Output of a DFT surrogate for possibly hypothetical materials.

crystal  space group  system  theory  remark  result
C12H15ClN4O3  P-1  -  ML-r2SCAN+rVV10  -  mean electron effective mass 7.8 electron masses
Ca₂Ge  Pnma  Dy_{Ca} defect  ML-HSE06  further charges may be stable; 4f levels left out  transition level above valence band (+1/0) 0.72 eV